Approximate values from a learned model for materials that may not exist (not first-principles results):

Mg2Ni2Sn (space group #123) by ML-r2SCAN meta-GGA => imaginary part of the dielectric constant due to interband transitions at 1 eV 29